# Surrogate-model predictions for possibly hypothetical materials

Within ML-r²SCAN+rVV10, SiC(110) [F4̄3m] covered by cubic AlAs(110), coincidence cell 2 (remark: this method failed a lab check) is found to have an interface separation energy of 2.02 J/m².
Within ML-r²SCAN+rVV10, cubic ZrO₂(111) covered by orthorhombic As₂O₅(100) (remark: this method failed a lab check) is found to have an interface separation energy of 1.25 J/m².
Within ML-r²SCAN+rVV10, R32 Ni3S2(10-11) on I-42m Zr3GeO8(001) (remark: this method failed a lab check) is found to have an interface separation energy of 0.74 J/m².
hexagonal CdS(101̄0) covered by cubic AcH₂(111) was studied in ML-r²SCAN+rVV10 (remark: this method failed a lab check), where its interface separation energy equals 1.24 J/m².
Within ML-r²SCAN+rVV10, tetragonal ZnSnP₂(100) covered by rhombohedral NaScO₂(0001), coincidence cell 2 (remark: this method failed a lab check) is found to have an interface separation energy of 0.45 J/m².
hexagonal ZnO(112̄0) covered by tetragonal Cu₂ZnSiTe₄(001) was studied in ML-r²SCAN+rVV10 (remark: this method failed a lab check), where its interface separation energy equals 0.91 J/m².
hexagonal BaAgSb(0001) covered by CsCl-type TbMg(110), coincidence cell 2 was studied in ML-r²SCAN+rVV10 (remark: this method failed a lab check), where its interface separation energy equals 0.56 J/m².
Within ML-r²SCAN+rVV10, tetragonal Mo₂B(101) covered by tetragonal BaS₃(001) (remark: this method failed a lab check) is found to have an interface separation energy of 3.30 J/m².
Within ML-r²SCAN+rVV10, cubic InSb(110) covered by cubic ZnSe(110) (remark: this method failed a lab check) is found to have an interface separation energy of 0.32 J/m².
Within ML-r²SCAN+rVV10, monoclinic ZnSiO₃(100) covered by face-centered cubic Au(110), coincidence cell 3 (remark: this method failed a lab check) is found to have an interface separation energy of 1.22 J/m².
Within ML-r²SCAN+rVV10, monoclinic TaAs₂(201̄) covered by orthorhombic LaGaO₃(001) (remark: this method failed a lab check) is found to have an interface separation energy of 1.28 J/m².
Within ML-r²SCAN+rVV10, cubic Li₂S(111) covered by fcc Ni(111) (remark: this method failed a lab check) is found to have an interface separation energy of 0.78 J/m².
Within ML-r²SCAN+rVV10, antifluorite K₂Te(110) covered by orthorhombic RuSb₂(010), coincidence cell 2 (remark: this method failed a lab check) is found to have an interface separation energy of 0.55 J/m².
cubic Y₃Al₅O₁₂(110) covered by tetragonal Ba₄As₂O(001) was studied in ML-r²SCAN+rVV10 (remark: this method failed a lab check), where its interface separation energy equals 1.66 J/m².
hexagonal NbN(101̄2) covered by tetragonal ZnF₂(101) was studied in ML-r²SCAN+rVV10 (remark: this method failed a lab check), where its interface separation energy equals 2.66 J/m².
tetragonal PtS(101) covered by tetragonal KAlF₄(001) was studied in ML-r²SCAN+rVV10 (remark: this method failed a lab check), where its interface separation energy equals 0.20 J/m².